Formula & Space group & System & Method & Remark & Result \\
\hline
cubic Ir₆CeB₄ & Fm-3m & - & ML-r²SCAN, quasi-harmonic to first order & - & αV/3 at 300 K (r2SCAN) 6.4 10⁻⁶/K \\
RhSn2 on AlSb(110) & - & - & ML-r²SCAN & - & interfacial energy 0.59 J/m^2 \\
trigonal IrSrTeO₆(0001) & P312 & from the bulk band edges & ML-r²SCAN & - & valence band maximum below the vacuum level 3.10 eV \\
SrLaCuTe2Se & Cmcm & - & ML-r²SCAN+rVV10 & without LO-TO splitting & top zone-centre optical mode 179 cm^-1 \\